Estimated by a model fitted to DFT

According to ML-r²SCAN+rVV10, orthorhombic ZrTe₅ (010) on a tetragonal Ni₂B (101) substrate has a separation work of 1.14 J/m2. At the ML-r²SCAN+rVV10 level, Fm-3m AcH2(111) on P63/mmc Lu(10-10) shows a separation work of 1.71 J/m2. At the ML-r²SCAN+rVV10 level, C15 ScNi₂ (110) on a body-centered tetragonal In (001) substrate shows a separation work of 2.87 J/m2. At the ML-r²SCAN+rVV10 level, fluorite CaF₂ (110) on a cubic GaSb (110) substrate shows a separation work of 0.26 J/m2. According to ML-r²SCAN+rVV10, tetragonal MgF₂ (110) on a half-Heusler YNiSb (100) substrate has a separation work of 0.75 J/m2. At the ML-r²SCAN+rVV10 level, orthorhombic TiGe₂ (010) on a tetragonal CuAl₂ (110) substrate shows a separation work of 2.2 J/m2. At the ML-r²SCAN+rVV10 level, rhombohedral PtTe (0001) on a cementite-type Cr₃C (001) substrate shows a separation work of 2.52 J/m2. According to ML-r²SCAN+rVV10, P63/mmc Ti2AlN(0001) on F-43m AlSb(110) (remark: this method failed a lab check: work of separation) has a separation work of 2.69 J/m2. According to ML-r²SCAN+rVV10, orthorhombic PtSi (101) on a hexagonal YGa₂ (112̄0) substrate has a separation work of 2.74 J/m2. According to ML-r²SCAN+rVV10, tetragonal Hf₂Ge (112) on an orthorhombic GeF₂ (101) substrate (remark: this method failed a lab check: work of separation) has a separation work of 3 J/m2. According to ML-r²SCAN+rVV10, orthorhombic Pt₂Ge₃ (201) on a bcc Mo (110) substrate has a separation work of 3.86 J/m2. At the ML-r²SCAN+rVV10 level, I4/mmm HfH2(112) on P4/mbm RbAlF4(100) (remark: this method failed a lab check: work of separation) shows a separation work of 0.8 J/m2. According to ML-r²SCAN+rVV10, Cmcm YGe(001) on Pm-3m TmAu(110) has a separation work of 1.88 J/m2. According to ML-r²SCAN+rVV10, trigonal TiSe₂ (0001) on a fcc Pt (110) substrate has a separation work of 1.61 J/m2. According to ML-r²SCAN+rVV10, hexagonal MgB₂ (101̄0) on a cubic CoSi (111) substrate has a separation work of 4.08 J/m2. According to ML-r²SCAN+rVV10, cubic Pd₃Sn (100) on a cubic Ir (111) substrate has a separation work of 4.14 J/m2. At the ML-r²SCAN+rVV10 level, Pm-3m NiAl(110) on R-3m B6P(0001) (remark: this method failed a lab check: work of separation) shows a separation work of 3.25 J/m2. According to ML-r²SCAN+rVV10, δ-Ni₂Si (001) on a marcasite-type CuSe₂ (010) substrate has a separation work of 2.26 J/m2. According to ML-r²SCAN+rVV10, α-Pa (101) on a monoclinic NbSb₂ (001) substrate has a separation work of 3.31 J/m2. At the ML-r²SCAN+rVV10 level, Pm-3m Cu3Au(110) on Ibam Ba2ZnBi2(010) (remark: this method failed a lab check: work of separation) shows a separation work of 1.37 J/m2. According to ML-r²SCAN+rVV10, hexagonal NiSb (101̄0) on a cubic BaMoO₃ (100) substrate has a separation work of 1 J/m2. According to ML-r²SCAN+rVV10, P63/mmc Tb(0001) on Fm-3m Li2Te(111) (remark: this method failed a lab check: work of separation) has a separation work of 1.01 J/m2. According to ML-r²SCAN+rVV10, cubic Ge (111) on an orthorhombic Sr₂PdO₃ (001) substrate has a separation work of 1.02 J/m2. At the ML-r²SCAN+rVV10 level, bcc Nb (110) on a cubic LaMg₂ (110) substrate shows a separation work of 2.4 J/m2. According to ML-r²SCAN+rVV10, cubic Ca (110) on a cubic LiZn (100) substrate has a separation work of 1.23 J/m2. At the ML-r²SCAN+rVV10 level, cubic CoSi₂ (111) on a bcc Mo (100) substrate shows a separation work of 4.79 J/m2. At the ML-r²SCAN+rVV10 level, pyroxene-type BiGaO₃ (010) on a β-PbF₂ (111) substrate shows a separation work of 0.32 J/m2. At the ML-r²SCAN+rVV10 level, monoclinic Pd₇Se₂ (101̄) on an orthorhombic YGe (001) substrate shows a separation work of 3.13 J/m2. According to ML-r²SCAN+rVV10, α2-Ti₃Al (101̄0) on an orthorhombic ZrSi (001) substrate has a separation work of 3.25 J/m2. At the ML-r²SCAN+rVV10 level, cubic Fe₃O₄ (110) on a fcc Au (110) substrate shows a separation work of 1.61 J/m2. At the ML-r²SCAN+rVV10 level, Pm-3n V3Si(110) on P63/mmc Ta2AlC(0001) shows a separation work of 4.9 J/m2. According to ML-r²SCAN+rVV10, R-3c Ni3C(10-14) on P4/mmm CoPt(101) has a separation work of 3.81 J/m2.